# Output of a DFT surrogate

crystal & theory & interface energy E_int [J/m²] \\
\hline
Yb3Si5 on SiGe(001) & ML-r²SCAN & 0.80 \\
AlGaN₂ (101̄0)/Rh₃Te₂ interface & ML-r²SCAN & 1.84 \\
aluminum antimonide (110)/scandium monosilicide interface & ML-r²SCAN & 0.56 \\
zinc selenide (110)/yttrium diboride interface & ML-r²SCAN & -0.03 \\
InAlP₂ (001)/Nb₆C₅ interface & ML-r²SCAN & 0.85 \\
gallium antimonide (001)/triiron silicide interface & ML-r²SCAN & 2.07 \\
NbSn2 on InGaAs2(001) & ML-r²SCAN & 0.79 \\
AlGaAs₂ (001)/niobium monoboride interface & ML-r²SCAN & 1.64 \\
Ti2AlC on β-Ga2O3(100) & ML-r²SCAN & -3.36 \\
gallium phosphide (110)/calcium monosilicide interface & ML-r²SCAN & -0.32 \\
RhO2 on GaSb(110) & ML-r²SCAN & -3.32 \\
AlGaN₂ (0001)/dirhodium phosphide interface & ML-r²SCAN & 1.95 \\